Compound & Functional & Remark & E$_{c}$ − E$_{F}$ at the interface [eV] \\
\hline
Ag(110)/monolayer GaTe junction & ML-r2SCAN+rVV10 with HSE06 band edges & this method failed a lab check & 0.39 \\